Estimated by a model fitted to DFT

compound	space group	system	theory	result
hafnium dioxide	Pca2₁	N–La defect pair (Nᵢ–La_Hf)	estimated HSE06	binding energy (positive means attraction) for Fermi level at the host's own trapped hole's level -0.3 eV
gallium(III) nitride	-	Te–Ca defect pair (TeN–CaGa)	ML-estimated HSE06	binding energy (positive means attraction) for neutral defects 3.29 eV
aluminum nitride	-	vacancy–Mn defect pair (VN–MnAl)	ML-estimated HSE06	binding energy (positive means attraction) for neutral defects 3.46 eV
bixbyite indium sesquioxide	Ia3̄	Y–S defect pair (YIn–SO)	estimated HSE06	binding energy (positive means attraction) for S_O⁰ + Y_In⁰ → (S_O-Y_In)⁰ -0.21 eV
alpha-quartz silicon dioxide	-	vacancy–Fe defect pair (VSi–FeSi)	ML-predicted HSE06	binding energy (positive means attraction) for neutral defects 1.69 eV
calcium fluoride	Fm3̄m	Br–Al defect pair (BrF–AlCa)	ML-estimated HSE06	binding energy (positive means attraction) for neutral defects 1.26 eV
zinc-blende GaSb	F-43m	Si on Sb's site next to interstitial Cr	ML-estimated HSE06	binding energy (positive means attraction) for neutral defects 0.93 eV
IGZO	P2/m	O–Ca defect pair (OIn–CaIn), ordered alloy	surrogate HSE06	binding energy (positive means attraction) for Ca_In⁻¹ + O_In⁻¹ → (Ca_In-O_In)⁻² 0.21 eV
4H-silicon carbide	-	La–F defect pair (LaC–FC)	surrogate HSE06	binding energy (positive means attraction) for F_C⁺³ + La_C⁺¹ → (F_C-La_C)⁺⁴ 0.73 eV
corundum (aluminium oxide)	-	W–Mg defect pair (WAl–MgAl)	ML-estimated HSE06	binding energy (positive means attraction) for Mg_Al⁻¹ + W_Al⁺² → (Mg_Al-W_Al)⁺¹ 0.92 eV
cubic BAs	F-43m	Sn on B's site next to interstitial Be	ML-estimated HSE06	binding energy (positive means attraction) for neutral defects 0.17 eV
boron nitride	F4̄3m	Cu–Cl defect pair (Cuᵢ–Cl_N)	ML-predicted HSE06	binding energy (positive means attraction) for Cl_N⁰ + Cuᵢ⁻¹ → (Cl_N-Cuᵢ)⁻¹ 1.57 eV
zinc(II) selenide	-	F–Hf defect pair (Fᵢ–Hf_Zn)	surrogate HSE06	binding energy (positive means attraction) for Fermi energy at mid-gap 1.06 eV
monoclinic ZrO2	P21/c	Ca on Zr's site next to a vacancy of Zr	surrogate HSE06	binding energy (positive means attraction) for neutral defects 1.23 eV
bromellite (beryllia)	-	interstitial vanadium complexed with interstitial Cu	estimated HSE06	binding energy (positive means attraction) for Cuᵢ⁺¹ + vanadiumᵢ⁰ → (Cuᵢ-vanadiumᵢ)⁺¹ 1.38 eV
molybdenite (molybdenum(IV) sulfide)	P6₃/mmc	C–Re defect pair (Cᵢ–Re_Mo)	surrogate HSE06	binding energy (positive means attraction) for neutral defects 0.77 eV
germanium	-	H–Zn defect pair (Hᵢ–Zn_Ge)	surrogate HSE06	binding energy (positive means attraction) for Zn_Ge⁻² + Hᵢ⁺¹ → (Zn_Ge-Hᵢ)⁻¹ 1.1 eV
C-type yttrium(III) oxide	-	F–Li defect pair (Fᵢ–Li_Y)	ML-HSE06	binding energy (positive means attraction) for neutral defects 1.52 eV
diamond cubic Si	Fd-3m	C on Si's site next to interstitial Mn	ML-estimated HSE06	binding energy (positive means attraction) for C_Si⁰ + Mnᵢ⁺¹ → (C_Si-Mnᵢ)⁺¹ 0.07 eV
2H-tungsten diselenide	P6₃/mmc	K–vacancy defect pair (Kᵢ–V_Se)	estimated HSE06	binding energy (positive means attraction) for neutral defects 1.15 eV
rutile stannic oxide	P4₂/mnm	Mo–F defect pair (MoSn–FO)	ML-estimated HSE06	binding energy (positive means attraction) for F_O⁺¹ + Mo_Sn⁰ → (F_O-Mo_Sn)⁺¹ 0.15 eV
gallium(III) arsenide	-	Li–Re defect pair (Liᵢ–Re_Ga)	ML-estimated HSE06	binding energy (positive means attraction) for neutral defects 0.61 eV
cubic zinc(II) sulfide	-	Si–Cd defect pair (SiZn–CdZn)	ML-estimated HSE06	binding energy (positive means attraction) for Cd_Zn⁰ + Si_Zn⁰ → (Cd_Zn-Si_Zn)⁰ 0.32 eV
aluminum arsenide	-	N–Cd defect pair (Nᵢ–Cd_Al)	ML-predicted HSE06	binding energy (positive means attraction) for neutral defects 1.07 eV
HfZrO4	Pc	Ta on Zr's site next to interstitial Li, an ordered alloy	surrogate HSE06	binding energy (positive means attraction) for Ta_Zr⁻³ + Liᵢ⁺¹ → (Ta_Zr-Liᵢ)⁻² 1.01 eV
zircon-type ZrSiO₄	-	Co–P defect pair (Coᵢ–P_Si)	surrogate HSE06	binding energy (positive means attraction) for P_Si⁺¹ + Coᵢ⁺¹ → (P_Si-Coᵢ)⁺² -0.22 eV
rutile GeO2	P42/mnm	Ba on Ge's site next to interstitial Cr	ML-estimated HSE06	binding energy (positive means attraction) for Fermi energy at the conduction band edge 0.95 eV
alpha-stannous oxide	-	Mn–H defect pair (Mnᵢ–Hᵢ)	ML-estimated HSE06	binding energy (positive means attraction) for Fermi energy at mid-gap 0.12 eV
gallium(III) phosphide	-	Li–C defect pair (Liᵢ–C_Ga)	ML-estimated HSE06	binding energy (positive means attraction) for neutral defects 1.55 eV
rutile TiO2	P42/mnm	Si on Ti's site next to a vacancy of Ti	ML-predicted HSE06	binding energy (positive means attraction) for Si_Ti⁰ + V_Ti⁰ → (Si_Ti-V_Ti)⁰ 0.31 eV
tetragonal strontium titanium oxide	-	Sc–Mo defect pair (ScTi–MoTi)	ML-HSE06	binding energy (positive means attraction) for Mo_Ti⁺² + Sc_Ti⁻¹ → (Mo_Ti-Sc_Ti)⁺¹ 0 eV
wurtzite ZnO	P63mc	Si on O's site next to interstitial Cu	estimated HSE06	binding energy (positive means attraction) for Si_O⁰ + Cuᵢ⁺¹ → (Si_O-Cuᵢ)⁺¹ 0.58 eV